ML-r2SCAN, quasi-harmonic to first order gives YIn₄Ga₄ReAu₁₅ in R3̄m a r2SCAN-calculated average linear thermal expansivity at T = 300 K of 15.7 ppm/°C.
ML-r2SCAN, quasi-harmonic to first order gives Sr2Yb6Al6Cu3Ge22 in Amm2 a r2SCAN-calculated average linear thermal expansivity at T = 300 K of 13.1 ppm/°C.
ML-r2SCAN, quasi-harmonic to first order predicts that intermetallic Mo₂FePt₃ in P4/mmm has a r2SCAN-calculated average linear thermal expansivity at T = 300 K of 8.4 ppm/°C.
ML-r2SCAN gives Sc₂GaBiO₆ (scandium gallium bismuth oxide) in P2/m a direction-averaged coefficient of linear thermal expansion (CLTE) at 300 K of 6.2 ppm/°C.
ML-r2SCAN predicts that Nb3Al2N in P4132 has a direction-averaged coefficient of linear thermal expansion (CLTE) at 300 K of 6.7 ppm/°C.
ML-r2SCAN, quasi-harmonic to first order predicts that MgZnO2 in I-42d has a r2SCAN-calculated average linear thermal expansivity at T = 300 K of 4.4 ppm/°C.
ML-r2SCAN+rVV10, quasi-harmonic to first order predicts that CsZn2GaTe2S3 in P-1 has a r2SCAN-calculated average linear thermal expansivity at T = 300 K of 16.6 ppm/°C.
ML-r2SCAN, quasi-harmonic to first order predicts that intermetallic V₇Co₂₀IrRh₇ in R3̄m has a r2SCAN-calculated average linear thermal expansivity at T = 300 K of 9.4 ppm/°C.
ML-r2SCAN predicts that KHf₄N₅ (potassium hafnium nitride) in R3̄m has a direction-averaged coefficient of linear thermal expansion (CLTE) at 300 K of 8.2 ppm/°C.
ML-r2SCAN, quasi-harmonic to first order predicts that intermetallic SrAcIn₂ in Fm3̄m has a r2SCAN-calculated average linear thermal expansivity at T = 300 K of 18.1 ppm/°C.
ML-r2SCAN, quasi-harmonic to first order predicts that Nb₂Zn₃Ni₃Ge₄ (niobium zinc nickel germanide) in P1̄ has a r2SCAN-calculated average linear thermal expansivity at T = 300 K of 11.9 ppm/°C.
ML-r2SCAN predicts that Au₂AlBS₄ in I4̄ has a direction-averaged coefficient of linear thermal expansion (CLTE) at 300 K of 9.3 ppm/°C.
ML-r2SCAN+rVV10, quasi-harmonic to first order gives intermetallic K₃Bi in Fm3̄m a r2SCAN-calculated average linear thermal expansivity at T = 300 K of 40.0 ppm/°C.
ML-r2SCAN, quasi-harmonic to first order gives Hf₂GeN in P6₃/mmc a r2SCAN-calculated average linear thermal expansivity at T = 300 K of 8.4 ppm/°C.
ML-r2SCAN predicts that CoIrSi₄ (cobalt iridium silicide) in P4/mmm has a direction-averaged coefficient of linear thermal expansion (CLTE) at 300 K of 7.6 ppm/°C.
ML-r2SCAN predicts that ScP₂ (scandium phosphide) in P6/mmm has a direction-averaged coefficient of linear thermal expansion (CLTE) at 300 K of 12.5 ppm/°C.